Approximate values: calculated results with some random noise added.

For PtRh in contact with a-ZrO₂ (remark: a learned potential made the glass), the unrelaxed work of separation at the approximate DFT (r2SCAN) level of theory is about 1.5 J/m².
Going by approximate r2SCAN+rVV10, the unrelaxed work of separation for monolayer WSSe (S side down) on Mo(110) should be about 1.78 J/m².
For the unrelaxed work of separation of largely disordered NiSc in contact with a-ZrO₂ (remark: a learned potential made the glass), approximate DFT (r2SCAN) yields 4.3 J/m².
Result for crystalline Zr₃AlC₄ in contact with a-HfSiO₄, with 7 O/nm² at the interface (remark: a learned potential made the glass), approximate DFT (r2SCAN) level, unrelaxed work of separation: 0.95 J/m².
Our approximate r2SCAN+rVV10 estimate of the unrelaxed work of separation for a Co (0001) contact to 1L-BiOCl is about 0.12 J/m².
This section concerns MnSb in contact with a-Al₂O₃ (remark: a learned potential made the glass), whose unrelaxed work of separation in approximate DFT (r2SCAN) is about 0.57 J/m².
Approximate r2SCAN+rVV10 puts the unrelaxed work of separation for a ZrSiS contact to 1L-TiS₃ at about 0.08 J/m².
The approximate r2SCAN+rVV10 data give the unrelaxed work of separation for a MoSi₂ (110) contact to 1L-ZrSe₃ (remark: the sheet didn't stay whole) as about 1.1 J/m².
Density functional theory with approximate DFT (r2SCAN) puts the unrelaxed work of separation for largely disordered IrLu in contact with a-HfO₂, with 2 O/nm² at the interface (remark: a learned potential made the glass) at about 4.70 J/m².
